Neural-network predictions (not first-principles results):

glassy germanium-tellurium-selenium (31 at.% Ge, 27 at.% Te and 42 at.% Se)
functional: ML-r2SCAN+rVV10
remark: a learned potential made the glass
density (d): 4.7 g/cc

amorphous Si56Mo28Y16 oxide
functional: ML-DFT (r2SCAN)
remark: a learned potential made the glass
static dielectric constant: 8